Crystal; Symmetry; Functional; Cohesive energy per atom [eV atom⁻¹]
Ba2LaGa; P4/mmm; ML-DFT-r2SCAN; 2.88
ScCrFeAs3; I4/mmm; ML-r2SCAN+rVV10; 4.25
Ba3Ge4Sn4; Immm; ML-DFT-r2SCAN; 3.60
BaBeTi2N4; P3121; ML-DFT-r2SCAN; 5.76
Sc3CoZr2In9; P4/mmm; ML-DFT-r2SCAN; 3.73
MgZn3Pt2O8; Cmm2; ML-DFT-r2SCAN; 4.27
H6Ta2O9; Cm; ML-DFT-r2SCAN; 5.14
Sr2Al3In6; P-1; ML-DFT-r2SCAN; 2.88
YIr2(SeO4)4; P4/nbm; ML-DFT-r2SCAN; 4.19
LaPdPtCo2; P4/nmm; ML-DFT-r2SCAN; 5.08
AlCrO4F; R3m; ML-r2SCAN+rVV10; 5.33
Sb3O3S; R-3; ML-DFT-r2SCAN; 3.68
V3Ni2Rh3; Immm; ML-DFT-r2SCAN; 5.26
Ti2Au2C; R-3m; ML-DFT-r2SCAN; 5.47
Ba5Sc3In10Ag12; Immm; ML-DFT-r2SCAN; 3.06
Sn3Cu2Ga; P-3m1; ML-r2SCAN+rVV10; 3.54
Ti5In; Cmmm; ML-r2SCAN+rVV10; 4.63
Ba4Al; I4/m; ML-DFT-r2SCAN; 2.38
Mg2Co8Ge; Immm; ML-DFT-r2SCAN; 4.04
La2Ta3Zn; R-3m; ML-DFT-r2SCAN; 5.36
Ti2SnP; P63/mmc; ML-DFT-r2SCAN; 4.89
VGa2Ni5Au12; P4/mmm; ML-DFT-r2SCAN; 3.77
NbRh3C; Pm-3m; ML-DFT-r2SCAN; 6.20
La2InGaMo2O12; Pna21; ML-DFT-r2SCAN; 5.91
BeGa2Ge2As4; I41/amd; ML-r2SCAN+rVV10; 3.54
Mg4As2O9; P-3c1; ML-DFT-r2SCAN; 4.83
Zr5FeZn2; Pbam; ML-DFT-r2SCAN; 4.60
Ca2AlTaO6; P21/c; ML-DFT-r2SCAN; 6.67
MgCd2ZnSe4; I-42m; ML-r2SCAN+rVV10; 3.01
Y9Sc2In2Ru; Pmm2; ML-DFT-r2SCAN; 4.32
Ta14FeRu; Cmce; ML-DFT-r2SCAN; 7.66
In5P3Te3; Pc; ML-r2SCAN+rVV10; 3.22